Compound  Symmetry  Functional  High-frequency relative permittivity
KVHSe₂O₇  P2₁/m  ML-HSE06  3.09
RbNaLiTlF6  P21/c  ML-HSE06  2.15
Sr₂CoPdO₄  Pm  ML-HSE06  5.22
Li2CdSnTe4  Pc  ML-r²SCAN  6.54